Estimated by a model fitted to DFT

| formula | symmetry | system | functional | result |
|---|---|---|---|---|
| monoclinic HfO2 | P21/c | W on Hf's site next to interstitial Li | ML-HSE06 | association energy for (W_Hf-Li_i)^• formed from W_Hf^× + Li_i^• (energy released on pairing) 0.15 eV |
| low quartz (SiO2) | - | F_O-S_O complex | surrogate HSE06 | association energy for (F_O-S_O)^•• formed from F_O^• + S_O^• (energy released on pairing) -0.47 eV |
| 2H-MoS2 | - | Br_S-Ge_Mo complex | surrogate HSE06 | association energy for (Br_S-Ge_Mo)′ formed from Br_S^• + Ge_Mo′′ (energy released on pairing) 1.09 eV |
| GaN | - | In_Ga-Ti_Ga complex | estimated HSE06 | association energy for (In_Ga-Ti_Ga)^• formed from In_Ga^× + Ti_Ga^• (energy released on pairing) 0.07 eV |
| alpha-quartz GeO2 | P3121 | interstitial Cr next to interstitial Cu | estimated HSE06 | association energy for (Cr_i-Cu_i)^•• formed from Cr_i^• + Cu_i^• (energy released on pairing) -0.3 eV |
| zinc-blende GaAs | F-43m | interstitial Co next to interstitial Li | surrogate HSE06 | association energy for Fermi energy at the valence band edge (energy released on pairing) -0.23 eV |
| HfZrO4 | #7 | La_Hf-Ti_Zr complex, an ordered alloy | surrogate HSE06 | association energy for (La_Hf-Ti_Zr)′′ formed from La_Hf′ + Ti_Zr′ (energy released on pairing) -0.01 eV |
| beta-Ga2O3 | C2/m | Al on Ga's site next to Sb on Ga's site | ML-HSE06 | association energy for neutral defects (energy released on pairing) 0.04 eV |